Compound  Symmetry  Case  Functional  Remark  Result
RbMnMo2O8  C2/m  (20-1) surface  ML-r2SCAN+U+rVV10  -  ionization potential 6.5 eV
SrRh4P4  P42/n  (100) surface  ML-r²SCAN  -  surface energy 1.1 J/m²
CuZn(110)–tugarinovite-structured MoO₂(1̄01) interface  -  -  ML-r2SCAN+rVV10  this method failed a lab check  work of separation 0.9 J/m²
Zn₂V₂O₇ (zinc vanadium oxide)  Pm, #6  at 300 K  ML-r²SCAN  -  isotopically pure lattice thermal conductivity 2.0 W/(m K)
LiSr₂₄Ca₇O₃₂ (lithium strontium calcium oxide)  R3m, #160  -  ML-r²SCAN  -  estimated band gap 0.0 eV
Ba4Ir2Ga3  C2/m  -  ML-r²SCAN  -  estimated band gap 0.0 eV
Si(111) contacted by RhSn, with interfacial Be  -  -  ML-r²SCAN  -  interface energy 0.2 J/m²
β-Al₀.₂₅In₀.₂₅Ga₁.₅O₃/β-Al₁.₂₅Ga₀.₇₅O₃ heterostructure, (010) orientation, at the in-plane lattice constant of β-Al₀.₇₅Ga₁.₂₅O₃  -  -  an ML model of a dielectric-dependent hybrid + SOC  this method failed a lab check  hole barrier from the first layer into the second 0.1 eV
1L MoTe₂/HfTe₂  -  -  ML-r2SCAN+rVV10  -  unrelaxed work of separation 0.3 J/m²
GaAs(001) contacted by NbSn₂  -  -  ML-r2SCAN with HSE06 band edges  this method failed a lab check  electron barrier 0.7 eV
Y₀.₅Bi₀.₅Al₀.₂₅In₀.₇₅O₃/LaAlO₃ heterostructure, (001) orientation, at the in-plane lattice constant of LSAT  -  -  an ML model of a dielectric-dependent hybrid + SOC  this method failed a lab check  hole barrier from the first layer into the second 1.0 eV
Ge₄Cr₃VO₈  P2/m, #10  -  ML-r2SCAN+U  -  estimated band gap 0.0 eV
GaN(0001̄) contacted by Be₂Fe  -  -  ML-r2SCAN with HSE06 band edges  this method failed a lab check  electron barrier 0.6 eV
Y3Re on amorphous Al2O3  -  -  ML-r²SCAN  a learned potential made the glass  unrelaxed work of separation 3.4 J/m²
ZnO(101̄0) contacted by MgGa₂  -  -  ML-r2SCAN with HSE06 band edges  this method failed a lab check  electron barrier -0.3 eV
Rb3V2US6  C2/m  -  ML-HSE  -  estimated band gap 1.3 eV
Zr₃Ag/a-HfSiO₄ gate stack  -  -  ML-r²SCAN  a learned potential made the glass; this method failed a lab check  effective work function 3.9 eV
monolayer WSSe (S side down) on AuAl2(111)  -  -  ML-r2SCAN+rVV10 with HSE06 band edges  this method failed a lab check  electron barrier 0.4 eV
amorphous SiO₂/HfO₂ with a mixed-oxide dipole layer (50% Ta, 50% Tm)  -  -  ML-r²SCAN  a learned potential made the glass; this method failed a lab check; the HfO2 is largely crystalline  threshold shift -0.08 V
In0.6875Al0.0625Ga0.25As/AlP0.375Sb0.625 on Al0.6875Ga0.3125As(110)  -  -  ML-HSE06 + SOC  this method failed a lab check  hole barrier from the first layer into the second 0.0 eV
CuMnS₂ (copper manganese sulfide)  C2/m, #12  -  ML-r²SCAN  -  shear modulus 26 GPa
ZnAlYbO₄ (zinc aluminum ytterbium oxide)  Cmcm, #63  -  ML-r2SCAN+U and HSE06  -  electronic permittivity 3.4
Ga₂Se₃ (gallium selenide)  Cc, #9  magnesium at the gallium position  ML-r2SCAN with HSE06 band edges  further charges may be stable  transition level above valence band (0/-1) 0.5 eV
Li₈CuN₃ (lithium copper nitride)  C2/m, #12  -  ML-vdW-DF-cx  -  energy of formation -0.4 eV per atom